Machine-learning estimates, not calculations

With estimated HSE, we obtain for the (Re_Hf + Liᵢ) complex in baddeleyite-type HfO₂ (remark: shallow levels aren't counted) a transition level above valence band (+2/+1) of 3.46 eV.